Machine-learning estimates, not calculations

crystal & symmetry & system & method & remark & transition level above valence band (0/-2) [eV] \\
\hline
α-quartz SiO$_{2}$ & P3$_{2}$21, no. 154 & Cu–H complex (Cu$_\text{i}$–H$_\text{i}$) & ML-DFT-HSE06 & shallow levels aren't counted & 7.19 \\